# Neural-network predictions for real and hypothetical materials (not calculations)

monoclinic Sn<sub>3</sub>LiSbSe<sub>5</sub> [#5] by ML-r2SCAN+rVV10 -> estimated electronic band gap 0.4 eV
tetragonal Sn<sub>4</sub>Nb<sub>5</sub>P<sub>4</sub> [#87] by ML-r²SCAN -> estimated electronic band gap 0.0 eV
tetragonal TiBeCaSiN<sub>4</sub> [#122] by ML-r²SCAN -> estimated electronic band gap 3.0 eV
trigonal Ti<sub>2</sub>CdBa<sub>3</sub>O<sub>8</sub> [#164] by ML-r²SCAN -> estimated electronic band gap 4.6 eV